Surrogate-model predictions

Formula; Symmetry; Case; Functional; Remark; Result
bulk 2H-WS2; -; nearest-neighbor pair of Ti in place of one W atom and Cu at a W site; ML-predicted HSE06; shallow levels aren't counted; transition level for 0/-1 relative to the VBM 0.02 eV
rutile SnO2; -; Zn replacing a Sn atom beside C replacing an O atom; estimated HSE06; shallow levels aren't counted; ε(+2/0) referenced to the valence band edge 2.48 eV
ZnTe; F-43m; Nb_Zn-Be_i pair; estimated HSE06; shallow levels aren't counted; ε(+2/+1) referenced to the valence band edge 1.05 eV
α-quartz SiO2; -; Ag_Si-Be_i complex; estimated HSE06; shallow levels aren't counted; +1/0 thermodynamic level (from VBM) 2.85 eV
zinc-blende InP; -; nitrogen at a phosphorus site paired with a chromium atom at an interstitial site; surrogate HSE06; shallow levels aren't counted; ε(+1/0) − E_V 0.98 eV
CuAu-I ordered InGaAs2; P-4m2; substitutional Cd on the Ga site adjacent to the Cu-on-Ga substitution, an ordered alloy; ML-HSE06; shallow levels aren't counted; transition level for -1/-2 relative to the VBM 0.3 eV
zinc-blende BAs; -; complex of one Sb atom in place of a host B atom and the Mg_B substitutional defect at nearest-neighbour separation; estimated HSE06; shallow levels aren't counted; 0/-1 thermodynamic level (from VBM) 1.7 eV
cubic diamond (C); -; Al on C's site next to Pd on C's site; ML-predicted HSE06; shallow levels aren't counted; +2/+1 level, VBM-referenced 0.3 eV